Output of a DFT surrogate for possibly hypothetical materials (not first-principles results)

When an In0.875Al0.125As0.5625P0.4375/GaAs0.875Sb0.125 heterostructure, (001) orientation, at the in-plane lattice constant of GaAs is calculated with ML-HSE06 with spin–orbit coupling (remark: this method failed a lab check), the conduction band offset E_c(second layer) − E_c(first layer) is 0.2 eV.
When an In0.0625Ga0.9375P/In0.0625Al0.9375P heterostructure, (001) orientation, at the in-plane lattice constant of GaAs is calculated with ML-HSE06 with spin–orbit coupling (remark: this method failed a lab check), the conduction band offset E_c(second layer) − E_c(first layer) is -0.3 eV.
When an Al0.625Ga0.375As/In0.375Ga0.625P heterostructure, (110) orientation, at the in-plane lattice constant of Ge is calculated with ML-HSE06 with spin–orbit coupling (remark: this method failed a lab check), the conduction band offset E_c(second layer) − E_c(first layer) is -0.1 eV.
We ran ML-HSE06 with spin–orbit coupling on an Al0.5Ga0.5As/Al0.3125Ga0.6875As heterostructure, (001) orientation, at the in-plane lattice constant of GaAs (remark: this method failed a lab check) and found that its conduction band offset E_c(second layer) − E_c(first layer) is -0.1 eV.